Estimates, from a fitted model

# ML-estimated lattice constant a [Å]; ML-estimated thermal conductivity [W/(m K)]; ML-estimated temperature of fusion [kelvin]; ML-estimated polycrystalline Young's modulus [GPa]; ML-estimated θ_D [K]
Cs2ReF9 (cesium rhenium fluoride) (P-62m): 8.71, 0.72, 520, 15.9, 139
GaSbIr (F-43m): 6.139, 16, 1400, 116, 240
Li2.55V0.45Si3Ni2 (P42/nnm): 6.85, 7.6, 1300, 143, 484
KFeBP2O11 (P6122): 8.11, 3.1, 870, 57, 403
intermetallic GdIn2 (I4/mmm): 4.656, 13, 1500, 76, 200
SnBeP2 (I-42d): 5.415, 19, 1400, 125, 440
intermetallic Co0.99Fe1.01CrGa (F-43m): 5.709, 6.7, 1400, 195, 416
BaOP (P63/mmc): 5.724, 2.1, 1600, 71, 262
GdNiAsO (P4/nmm): 3.922, 4.2, 1700, 106, 269
RbLiZnS2 (rubidium lithium zinc sulfide) (I4/mmm): 4.169, 1.8, 1300, 54, 297
intermetallic Ti10RuAl3 (P63/mmc): 6.180, 5.1, 1600, 150, 425
CaSn4N5 (calcium tin nitride) (I4/m): 7.55, 10, 1500, 178, 413
NaFe3H6Se2O14 (R-3m): 6.66, 3.1, 820, 83, 438
intermetallic Ta0.79Sc0.21Al3 (I4/mmm): 4.193, 25, 1800, 224, 512
HoCoO2 (holmium cobalt oxide) (R-3m): 3.795, 4.9, 2100, 150, 344
Zn3Ga2Si3O12 (Ia-3d): 11.66, 3.9, 1700, 211, 605
Rb0.68Ni0.93V1.32F6 (rubidium nickel vanadium fluoride) (Fd-3m): 9.22, 2.2, 1200, 79, 343
Al8Co17Ti17Cu8Fe17Ni33 (Fm-3m): 4.791, 20, 1400, 203, 436
Zr3Cu0.9Co0.1S0.88 (zirconium copper cobalt sulfide) (Pm-3m): 7.58, 5.5, 1700, 149, 284
YCo4Ni (P6/mmm): 5.070, 20, 1600, 157, 374
MgN2 (magnesium nitride) (P63/mmc): 3.368, 13, 1100, 103, 559
Pt3Se (Pm-3m): 4.236, 8, 1300, 111, 191
Ca3(ScO3)As (P63/mmc): 4.233, 3.4, 2200, 131, 464
intermetallic VCu3 (P63/mmc): 3.941, 25, 1300, 155, 349
CaYb2Se (calcium ytterbium selenide) (P4/nmm): 4.745, 1.9, 1500, 53, 191
Gd2Sr3Cu9P7 (P-6): 9.28, 5.7, 1500, 121, 314
MnSe1.94S0.06 (Pa-3): 6.50, 2.2, 1200, 75, 258
LiI0.92Cl0.08 (Fm-3m): 6.43, 0.9, 740, 29.8, 203
intermetallic GdGa6 (P4/nbm): 5.929, 19, 920, 94, 283
YGe2Pt2 (I4/mmm): 4.287, 16, 1700, 74, 199
intermetallic HfGaFe (P63/mmc): 5.905, 8, 1600, 193, 344
Ba2ScFePO3 (P4/nmm): 4.107, 2.1, 1900, 117, 334